According to ML-r²SCAN, tetragonal CaRu2La3 (P4/mmm) has a Debye temperature of 167 K. According to ML-r²SCAN, tetragonal PdCaBN (P4/nmm) has a Debye temperature of 489 K. At the ML-r²SCAN level, trigonal Cr3MgTe6 (P-31m) shows a Debye temperature of 216 K. At the ML-r²SCAN level, orthorhombic Zn3RhZr2 (Fmmm) shows a Debye temperature of 325 K. According to ML-r²SCAN+rVV10, C30H20Co2N6O8 (P-1) has a Debye temperature of 339 K. According to ML-r²SCAN, orthorhombic Hf11Ti9Ge4B2Ir6 (Pmmm) has a Debye temperature of 340 K. At the ML-r²SCAN+rVV10 level, tetragonal Pt2SrGe (I-42d) shows a Debye temperature of 190 K. According to ML-r²SCAN, triclinic TlSbF6 (P-1) has a Debye temperature of 160 K. According to ML-r²SCAN, YHfSb (P4/nmm) has a Debye temperature of 266 K. According to ML-r²SCAN, orthorhombic CuNiI (Cmc2_1) has a Debye temperature of 180 K. According to ML-r²SCAN, Ti3Fe3Al2 (R3m) has a Debye temperature of 597 K. At the ML-r²SCAN level, rhombohedral Be17Tc2 (R-3m) shows a Debye temperature of 985 K.